orthorhombic Mg3AlIn5 (Cmcm) by ML-r²SCAN => resistivity at 300 K 16.5 μΩ cm
hexagonal InTi4Sb3 (P6_3/mmc) by ML-r²SCAN => resistivity at 300 K 64 μΩ cm
orthorhombic Sc4InTe3 (Cmmm) by ML-PBEsol + spin-orbit coupling => resistivity at 300 K 33.6 μΩ cm
cubic Zr3NiGa2N (Fd-3m) by ML-r²SCAN => resistivity at 300 K 97 μΩ cm
orthorhombic Ho3Cu4Sn2Ge2 (Immm) by ML-r²SCAN => resistivity at 300 K 19.4 μΩ cm
tetragonal NbH4 (I4/m) by ML-r²SCAN => resistivity at 300 K 35.0 μΩ cm
TbMgIn (P-6m2) by ML-r²SCAN => resistivity at 300 K 25.5 μΩ cm
tetragonal HfNb7Pd49 (I-42m) by ML-r²SCAN => resistivity at 300 K 27.6 μΩ cm
tetragonal V6In6Si2TeS (P4/mmm) by ML-GGA-PBEsol => resistivity at 300 K 65 μΩ cm
orthorhombic Ta6Mn2GaNi3Mo27 (Pmm2) by ML-r²SCAN => resistivity at 300 K 37.7 μΩ cm
tetragonal CaRuSi3 (P4_2/mmc) by ML-PBEsol + spin-orbit coupling => resistivity at 300 K 43.8 μΩ cm
orthorhombic Sn5Sb3 (Cmcm) by ML-GGA-PBEsol => resistivity at 300 K 27.2 μΩ cm
tetragonal LuCoPO (P4/nmm) by ML-GGA-PBEsol => resistivity at 300 K 27.2 μΩ cm
hexagonal Ta2OsC (P6_3/mmc) by ML-r²SCAN => resistivity at 300 K 33.4 μΩ cm
hexagonal Co7Ge4 (P-6m2) by ML-r²SCAN => resistivity at 300 K 65 μΩ cm
rhombohedral BaV6S8 (R-3) by ML-r²SCAN => resistivity at 300 K 244 μΩ cm
In2Pb3Bi2 (Pnnm) by ML-PBEsol + spin-orbit coupling => resistivity at 300 K 67 μΩ cm
MgZr4Pd5 (P4/mmm) by ML-GGA-PBEsol => resistivity at 300 K 33.3 μΩ cm
Lu3Sc10Te8O3 (C2/m) by ML-r²SCAN => resistivity at 300 K 137 μΩ cm
tetragonal La3Ge14Ir3Rh4 (I4mm) by ML-r²SCAN => resistivity at 300 K 66 μΩ cm
LaTaNbVSi4 (P4/nmm) by ML-r²SCAN => resistivity at 300 K 55 μΩ cm
orthorhombic V9Zn (Cmmm) by ML-PBEsol + spin-orbit coupling => resistivity at 300 K 67 μΩ cm
tetragonal Sc3Ni2Ge4 (I4/mcm) by ML-r²SCAN => resistivity at 300 K 67 μΩ cm
tetragonal HfZnRu2 (I4/mmm) by ML-r²SCAN => resistivity at 300 K 21.2 μΩ cm